## orthorhombic Ca3Au4Sn4 (Immm, orthorhombic), (011) slab
ML-DFT (r2SCAN) results
work function: 3.47 eV

## Mn3Fe4Al (Im-3m)
ML-DFT (r2SCAN) results
formation energy: 0.05 eV per atom